Machine-learning estimates, not calculations

surrogate r²SCAN+rVV10 predicts that Mg(0001) on top of B-type pentoxide-structured Ta2O5(111) (remark: this method failed a lab check: a work of adhesion's change between two substrates) has a work of separation of 1.08 J/m².